Calculated results with some random noise added

{"compound": "2H-MoS2", "system": "Ti atom occupying a Mo site next to a vacancy on the Mo site", "method": "approximate HSE06", "binding energy with the Fermi level at mid-gap [eV]": 0.59}